Estimates for ideal, clean interfaces

Crystal, Functional, Remark, Work of separation [J/m2]
cubic NaF(100)/rhombohedral RbIO3(11-20), ML-r2SCAN+rVV10, -, 0.34
NiAl(110) on HfSiO4(101) (zircon structure), ML-r2SCAN+rVV10, this method failed a lab check: a work of adhesion's change between two substrates, 1.19